At the ML-DFT (r2SCAN) level, Dy3BeCrS7 in P6_3, hexagonal shows a m_h* (ab plane) of 1.54 m₀.
According to ML-DFT (r2SCAN), Pt2ZrO6 in P-31m has a m_h* (ab plane) of 4.2 m₀.
At the ML-DFT (r2SCAN) level, GaCuCdSiTe4 in I-4 shows a m_h* (ab plane) of 0.48 m₀.
According to ML-DFT (r2SCAN), Y2BeTiO6 in R-3, rhombohedral has a m_h* (ab plane) of 2.06 m₀.
According to ML-DFT (r2SCAN), LaBi2O4Br in P4/mmm, tetragonal has a m_h* (ab plane) of 1.08 m₀.
According to ML-r2SCAN+rVV10, KMg4As2P in P4/mmm, tetragonal has a m_h* (ab plane) of 1.61 m₀.
At the ML-r2SCAN+rVV10 level, ordered Mg0.75Cd0.25Cl2 in R-3m, rhombohedral shows a m_h* (ab plane) of 3.08 m₀.
At the ML-r2SCAN+U level, Mg8CuSi6O21 in R-3c, rhombohedral shows a m_h* (ab plane) of 16.8 m₀.